Estimates for ideal, clean interfaces

formula  method  remark  work of interfacial separation [J m-2]
Pm-3m LuPd(100) on Fm-3m TbAs(100)  surrogate r2SCAN+rVV10  -  2
C15 PrPt2 (111) deposited on orthorhombic RuB2 (001)  surrogate r2SCAN+rVV10  -  4
body-centered cubic W (100) deposited on SnSe (010) [Cmcm]  surrogate r2SCAN+rVV10  this method failed a lab check: work of separation  2.8
hexagonal WN (10-10) deposited on defect chalcopyrite ZnIn2Te4 (001)  surrogate r2SCAN+rVV10  this method failed a lab check: work of separation  0.4